Estimates for ideal, clean interfaces

Task: estimate the ML-r2SCAN+rVV10 result for Ag(001) deposited on KBr(001) (remark: this method failed a lab check: a work of adhesion's change between two substrates).
Answer: ideal work of separation 0.4 J/m2

Q: What does ML-r2SCAN+rVV10 give for P4/mmm PdHg(101) on R-3m KHoS2(10-14) (remark: this method failed a lab check: work of separation)?
A: The ideal work of separation is 0.8 J/m2.

Task: estimate the ML-r2SCAN+rVV10 result for hexagonal Hf₅Si₃(0001) deposited on hexagonal Ni₃N(0001).
Answer: ideal work of separation 4.7 J/m2

Q: What does ML-r2SCAN+rVV10 give for Cu(001) deposited on TaN-terminated Ta₂N(11−21) (remark: this method has passed no lab check, and failed one on pairs that react)?
A: The ideal work of separation is 3.4 J/m2.

Q: What does ML-r2SCAN+rVV10 give for P63mc CdS(0001)B on R-3m Bi2Se3(0001)?
A: The ideal work of separation is 0.3 J/m2.

Task: estimate the ML-r2SCAN+rVV10 result for cubic La(111) deposited on hexagonal VP(10-10).
Answer: ideal work of separation 2.8 J/m2

Task: estimate the ML-r2SCAN+rVV10 result for hexagonal Ti₂AlC(0001) deposited on hexagonal TaB₂(10-11).
Answer: ideal work of separation 4.6 J/m2

Task: estimate the ML-r2SCAN+rVV10 result for cubic ZrRh₃(111) deposited on trigonal HfS₂(0001) (remark: this method failed a lab check: work of separation).
Answer: ideal work of separation 1.7 J/m2

Q: What does ML-r2SCAN+rVV10 give for hexagonal Ta₄AlC₃(0001) deposited on cubic KMgF₃(100) (remark: this method failed a lab check: work of separation)?
A: The ideal work of separation is 0.8 J/m2.

Q: What does ML-r2SCAN+rVV10 give for cubic NaBr(100) deposited on cubic SrSe(100)?
A: The ideal work of separation is 0.2 J/m2.

Task: estimate the ML-r2SCAN+rVV10 result for Al(111) deposited on AlF₃(10−10) (remark: this method failed a lab check: a work of adhesion's change between two substrates).
Answer: ideal work of separation 0.3 J/m2

Q: What does ML-r2SCAN+rVV10 give for tetragonal ZrSiSe(001) deposited on hexagonal Ru(10-10)?
A: The ideal work of separation is 1.9 J/m2.

Task: estimate the ML-r2SCAN+rVV10 result for Rh(111) deposited on MoN(0001) (remark: this method has passed no lab check, and failed one on pairs that react).
Answer: ideal work of separation 3.5 J/m2

Task: estimate the ML-r2SCAN+rVV10 result for Ir(111) deposited on PbF₂(111) (remark: this method failed a lab check: a work of adhesion's change between two substrates).
Answer: ideal work of separation 0.9 J/m2

Q: What does ML-r2SCAN+rVV10 give for C2/c Pd5B2(201) on R-3m Bi3Se4(0001)?
A: The ideal work of separation is 1.5 J/m2.

Q: What does ML-r2SCAN+rVV10 give for Ni(111) deposited on Al-terminated Ti₂AlC(0001) (remark: this method has passed no lab check, and failed one on pairs that react)?
A: The ideal work of separation is 4.5 J/m2.

Q: What does ML-r2SCAN+rVV10 give for tetragonal MgH₂(100) deposited on rhombohedral LaAlO₃(11-20)?
A: The ideal work of separation is 1.9 J/m2.

Task: estimate the ML-r2SCAN+rVV10 result for cubic LaS(100) deposited on cubic ZnTe(100) (remark: this method failed a lab check: work of separation).
Answer: ideal work of separation 1.3 J/m2

Q: What does ML-r2SCAN+rVV10 give for trigonal Ta₂C(0001) deposited on monoclinic Ta₂O₅(100) (remark: this method failed a lab check: work of separation)?
A: The ideal work of separation is 2.7 J/m2.

Q: What does ML-r2SCAN+rVV10 give for Fm-3m Al(110) on P42/nmc HfO2(101) (remark: this method failed a lab check: work of separation)?
A: The ideal work of separation is 1.1 J/m2.

Q: What does ML-r2SCAN+rVV10 give for hexagonal FeSn(10-10) deposited on hexagonal Cd(0001)?
A: The ideal work of separation is 1.3 J/m2.

Task: estimate the ML-r2SCAN+rVV10 result for P63/mmc PtSn(10-10) on R-3m RbSmSe2(0001) (remark: this method failed a lab check: work of separation).
Answer: ideal work of separation 0.4 J/m2

Task: estimate the ML-r2SCAN+rVV10 result for tetragonal Ta₂Ni(110) deposited on hexagonal Be(10-10).
Answer: ideal work of separation 4.5 J/m2

Q: What does ML-r2SCAN+rVV10 give for trigonal Ge₂As₂Te₅(0001) deposited on orthorhombic Ag₂O₃(010)?
A: The ideal work of separation is 2.8 J/m2.